Surrogate-model predictions

Pm-3m Cu3Au(110) on Fm-3m RbBr(100) by ML-r2SCAN+rVV10 (remark: this method failed a lab check: work of separation) → separation work 0.44 J/m2
Fm-3m NaCl(100) on Fm-3m KH(100) by ML-r2SCAN+rVV10 → separation work 0.39 J/m2
Ag2BaS2(0001) [P-3m1] with a silver(100) [Fm-3m] overlayer by ML-r2SCAN+rVV10 (remark: this method failed a lab check: work of separation) → separation work 1.15 J/m2
B13C2(0001) [R-3m] with a titanium disilicide (010) [Fddd] overlayer by ML-r2SCAN+rVV10 → separation work 3.47 J/m2
indium monotelluride (111) [Fm-3m] with a Ti2AlC(0001) [P63/mmc] overlayer by ML-r2SCAN+rVV10 → separation work 2.79 J/m2
Pm-3m BaMoO3(100) on P6/mmm VB2(10-11) by ML-r2SCAN+rVV10 → separation work 2.1 J/m2
Ir(001) on Mo2N(101) (anti-anatase structure) by ML-r2SCAN+rVV10 (remark: this method has passed no lab check, and failed one on pairs that react) → ideal work of separation (W_sep) 4.6 J/m2
Pm-3m YMg(111) on P63/mmc MoTe2(0001) by ML-r2SCAN+rVV10 (remark: this method failed a lab check: work of separation) → separation work 1.11 J/m2
YGe3(010) [Cmcm] with a TbMg(100) [Pm-3m] overlayer by ML-r2SCAN+rVV10 → separation work 2.95 J/m2
AlInAs2(100) [P-4m2] [zincblende (110)] with a strontium stannate (001) [Pnma] overlayer by ML-r2SCAN+rVV10 → separation work 1.97 J/m2
lanthanum oxytelluride (101) [I4/mmm] with a bismuth phosphate (10-10) [P3121] overlayer by ML-r2SCAN+rVV10 → separation work 1.03 J/m2
Pm-3m PdCu3(100) on Fm-3m LaMg3(100) by ML-r2SCAN+rVV10 → separation work 2.87 J/m2
Cr(110) on PbO(001) (litharge structure) by ML-r2SCAN+rVV10 (remark: this method failed a lab check: a work of adhesion's change between two substrates) → ideal work of separation (W_sep) 0.82 J/m2
platinum digermanide (010) [Pnnm] with a niobium nitride (10-10) [P-6m2] overlayer by ML-r2SCAN+rVV10 → separation work 1.8 J/m2
magnesium(0001) coating on rock salt-structured titanium carbide (110) by ML-r2SCAN+rVV10 (remark: this method has passed no lab check, and failed one on pairs that react) → ideal work of separation (W_sep) 2.9 J/m2
Pnma CaSnO3(001) on I-42d CuGaS2(101) by ML-r2SCAN+rVV10 → separation work 1.28 J/m2